Estimated by a model fitted to DFT

We ran ML-estimated r2SCAN+rVV10 on a V(110) coating on CaWO4(001) (remark: this method failed a lab check: a work of adhesion's change between two substrates) and found that its work of separation (WoS) is 2.21 J m-2. When cubic Ta3Al2C(100) on top of cubic RbBr(100) is calculated with ML-estimated r2SCAN+rVV10 (remark: this method failed a lab check: work of separation), the work of interfacial separation is 0.77 J m-2. We ran ML-estimated r2SCAN+rVV10 on TiSi2(010) (Cmcm) on top of hexagonal MnSb(10-10) and found that its work of interfacial separation is 2.09 J m-2. We ran ML-estimated r2SCAN+rVV10 on hexagonal Co(0001) on top of cubic CoSi(111) and found that its work of interfacial separation is 3.75 J m-2. When hexagonal Hf5Al3N(10-10) on top of orthorhombic Ru5Si3(110) is calculated with ML-estimated r2SCAN+rVV10, the work of interfacial separation is 4.16 J m-2. When emplectite BiCuS2(001) on top of rock-salt KH(100) is calculated with ML-estimated r2SCAN+rVV10, the work of interfacial separation is 0.64 J m-2. We ran ML-estimated r2SCAN+rVV10 on monoclinic Nb6C5(11-1) on top of orthorhombic CuSbS2(001) (remark: this method failed a lab check: work of separation) and found that its work of interfacial separation is 2.66 J m-2. We ran ML-estimated r2SCAN+rVV10 on cubic LaMg(110) on top of hexagonal LaCu2(10-11) and found that its work of interfacial separation is 1.83 J m-2. We ran ML-estimated r2SCAN+rVV10 on hexagonal Be(10-11) on top of orthorhombic CoB(210) and found that its work of interfacial separation is 4.1 J m-2. We ran ML-estimated r2SCAN+rVV10 on I4/mmm Pt2Si(101) on Pm-3m Ni3Si(110) and found that its work of interfacial separation is 4.22 J m-2. We ran ML-estimated r2SCAN+rVV10 on Pnma SrCaGe(001) on Pna21 MgGeN2(010) and found that its work of interfacial separation is 1.39 J m-2. When trigonal SiTe2(10-10) on top of cubic CsPbF3(110) is calculated with ML-estimated r2SCAN+rVV10 (remark: this method failed a lab check: work of separation), the work of interfacial separation is 0.18 J m-2. We ran ML-estimated r2SCAN+rVV10 on delafossite PtCoO2(01-12) on top of hexagonal BaAg5(10-10) and found that its work of interfacial separation is 1.88 J m-2. We ran ML-estimated r2SCAN+rVV10 on Na(110) on Y2SiO5(001) (X2 oxyorthosilicate structure) (remark: this method failed a lab check: a work of adhesion's change between two substrates) and found that its work of separation (WoS) is 0.72 J m-2. We ran ML-estimated r2SCAN+rVV10 on a Co(0001) coating on N-terminated tungsten carbide-type TaN(10−12) (remark: this method has passed no lab check, and failed one on pairs that react) and found that its work of separation (WoS) is 2.76 J m-2. When trigonal Sb2Te(0001) on top of orthorhombic Ir2Si(010) is calculated with ML-estimated r2SCAN+rVV10, the work of interfacial separation is 1.61 J m-2. When I41/amd HfSiO4(100) on Fm-3m KCl(100) is calculated with ML-estimated r2SCAN+rVV10, the work of interfacial separation is 0.49 J m-2. We ran ML-estimated r2SCAN+rVV10 on Pm-3m ScPd3(100) on P4/nmm Ba2OTe(001) (remark: this method failed a lab check: work of separation) and found that its work of interfacial separation is 1.08 J m-2. We ran ML-estimated r2SCAN+rVV10 on cubic LuRh2(100) on top of A15 Nb3Au(111) and found that its work of interfacial separation is 4.52 J m-2. We ran ML-estimated r2SCAN+rVV10 on cubic SrTl(111) on top of monoclinic MoO2(010) and found that its work of interfacial separation is 1.91 J m-2. When cubic SrHg(111) on top of cubic RhSi(111) is calculated with ML-estimated r2SCAN+rVV10, the work of interfacial separation is 2.17 J m-2. When TiSi2(021) (Cmcm) on top of cubic TbHg(110) is calculated with ML-estimated r2SCAN+rVV10, the work of interfacial separation is 2.41 J m-2. We ran ML-estimated r2SCAN+rVV10 on cubic LaSb(100) on top of cubic ErSb(100) and found that its work of interfacial separation is 0.91 J m-2. When hexagonal WN(10-10) on top of rhombohedral NiS(02-21) is calculated with ML-estimated r2SCAN+rVV10, the work of interfacial separation is 0.83 J m-2. When orthorhombic Cu2GeTe3(101) on top of rhombohedral Bi2Se3(0001) is calculated with ML-estimated r2SCAN+rVV10 (remark: this method failed a lab check: work of separation), the work of interfacial separation is 0.44 J m-2. When rhombohedral NiS(02-21) on top of cubic Ba3SnO(110) is calculated with ML-estimated r2SCAN+rVV10, the work of interfacial separation is 1.45 J m-2. When hexagonal Mg(10-10) on top of hexagonal GaS(0001) is calculated with ML-estimated r2SCAN+rVV10 (remark: this method failed a lab check: work of separation), the work of interfacial separation is 0.39 J m-2. When hexagonal Pd2Si(0001) on top of hexagonal Nb2GaC(0001) is calculated with ML-estimated r2SCAN+rVV10, the work of interfacial separation is 4.59 J m-2. When hexagonal LaCu2(0001) on top of cubic HfW2(100) is calculated with ML-estimated r2SCAN+rVV10, the work of interfacial separation is 3.97 J m-2. When tetragonal V3B2(100) on top of tetragonal Si3Ge(112) [diamond structure (110)] is calculated with ML-estimated r2SCAN+rVV10 (remark: this method failed a lab check: work of separation), the work of interfacial separation is 3.69 J m-2. We ran ML-estimated r2SCAN+rVV10 on orthorhombic Cs2S3(010) on top of trigonal La2O2S(01-11) and found that its work of interfacial separation is 0.35 J m-2. When cubic YPt3(100) on top of cubic SrPd2(111) is calculated with ML-estimated r2SCAN+rVV10, the work of interfacial separation is 2.75 J m-2.